# A fitted model's guesses for real and hypothetical materials (not first-principles results)

ML-DD-RSH-CAM run on SrGeUO6 (space group P-6c2), O vacancy (remark: further charges may be stable) finished: E(+1/0) - E_VBM = 4.29 eV
ML-DFT-r2SCAN run on CaZnTeS (space group R3m) finished: electron effective mass = 0.36 m_0
ML-r²SCAN+rVV10 run on Bi (space group Cmce, no. 64), isolated Sn solute atom finished: solution energy E_sol (elemental solute reference) = 0.18 eV
ML-HSE06 with spin–orbit coupling run on In0.5Ga0.5Sb/In0.5625Al0.4375As on GaSb(001) (remark: this method failed a lab check) finished: E_c(second layer) - E_c(first layer) = -0.27 eV
ML-r²SCAN+rVV10 with HSE06 band edges run on orthorhombic IrGe(001)/rhombohedral CaPdF₆(01-12) (remark: this method failed a lab check) finished: electron injection barrier = 0.85 eV
ML-r²SCAN+rVV10 run on FrBa₂Au₃P₂ (space group R-3m, no. 166) finished: electron effective mass = 0.31 m_0
ML-r²SCAN+rVV10 run on Y3S4 (space group I-43d) finished: average linear thermal expansion coefficient at room temperature = 18.3 10⁻⁶/K
ML-DFT-r2SCAN run on Ce₃Gd₂Th₉N₁₈ (space group Cc, no. 9) finished: static relative permittivity = 49.7
ML-DFT-HSE06 run on Sn₂Si₇Se (space group Pc, no. 7) finished: estimated VBM–CBM gap = 0.60 eV
ML-r²SCAN+rVV10 run on Pd(001) on a Ta-terminated Ta₂N(10−11) (ε-Fe2N structure) substrate (remark: this method failed a lab check) finished: separation work = 5.42 J/m²
ML-DFT-r2SCAN run on GaFeO₃ (space group Pna2₁, no. 33) finished: static relative permittivity = 18.4
ML-r²SCAN+rVV10 with HSE06 band edges run on monoclinic Ni₃Sn₄(20-1)/tetragonal KAlF₄(001) (remark: this method failed a lab check) finished: electron injection barrier = 5.19 eV